Machine-learning estimates, not calculations

Q: What does surrogate r²SCAN+rVV10 give for tetragonal CuGaS2(101) deposited on scheelite-type CaZnF4(101)?
A: The work of separation is 1.05 J/m².

Task: estimate the surrogate r²SCAN+rVV10 result for fcc Co(100) deposited on tetragonal Zr3Te(100).
Answer: work of separation 3.35 J/m²

Task: estimate the surrogate r²SCAN+rVV10 result for Fd-3m C(100) on Fm-3m Ba2MgWO6(100).
Answer: work of separation 2.48 J/m²

Q: What does surrogate r²SCAN+rVV10 give for P4/mmm TaRu(101) on P63/mmc Os(10-11)?
A: The work of separation is 6.39 J/m².

Q: What does surrogate r²SCAN+rVV10 give for Fm-3m Cs2PbCl6(111) on Fd-3m Si(111)?
A: The work of separation is 1.93 J/m².

Task: estimate the surrogate r²SCAN+rVV10 result for Pm-3m Cu3Au(100) on P4/nmm TaMoN(001).
Answer: work of separation 2.09 J/m²

Q: What does surrogate r²SCAN+rVV10 give for rhombohedral Ni3C(01-12) deposited on WC-type MoP(10-10)?
A: The work of separation is 3.93 J/m².

Q: What does surrogate r²SCAN+rVV10 give for cubic BeS(110) deposited on hexagonal AlN(11-20)?
A: The work of separation is 0.83 J/m².